compound, symmetry, case, method, result
RuCoHg3O6, #15, "pair of Co_Ru and Ru_Co antisite defects, charge: 0", ML-r²SCAN+U, formation energy of a close antisite pair 1.1 eV
LaCaGe2P2, #194, -, ML-r²SCAN, estimated electronic band gap 0.0 eV